Properties predicted by machine learning for materials that may not exist (not calculations):

We ran ML-r2SCAN on a learned potential's paths on vacancy-mediated sulfur self-diffusion in Li2 Mg1 S4 Th1 (I-42m) (ion charge: -2, path: the easiest) and found that its Em is 1.10 eV.